# ML estimates for possibly hypothetical materials (not calculations)

ML-r2SCAN+rVV10 run on C7H10O6 [P2_1] finished: hole density of states mass = 10.3 m_e
ML-DFT-r2SCAN run on BaCuPS3 [Pbam] finished: hole density of states mass = 2.61 m_e
ML-r2SCAN+rVV10 run on Na6BaBr8 [Fm-3m] finished: hole density of states mass = 7.3 m_e
ML-r2SCAN+rVV10 run on Sn4O2(SO4)(OH)2 [P-1] finished: hole density of states mass = 2.98 m_e
ML-r2SCAN+rVV10 run on C34H44 [P-1] finished: hole density of states mass = 7.2 m_e
ML-r2SCAN+rVV10 run on Si(SO4)2 [C2/m] finished: hole density of states mass = 9.5 m_e
ML-r2SCAN+rVV10 run on C13H16N4O4Mn [P-1] finished: hole density of states mass = 13.8 m_e
ML-DFT-r2SCAN run on RbCuNiSe2S [Cmcm] finished: hole density of states mass = 3.66 m_e
ML-r2SCAN+rVV10 run on Zn4Te2SeS [I-42m] finished: hole density of states mass = 1.08 m_e
ML-r2SCAN+U run on TbGeO3 [Pnma] finished: hole density of states mass = 2.75 m_e
ML-DFT-r2SCAN run on MgIn2TiO6 [R3] finished: hole density of states mass = 9.1 m_e
ML-r2SCAN+rVV10 run on Li3Tl2Br9 [R-3c] finished: hole density of states mass = 5.3 m_e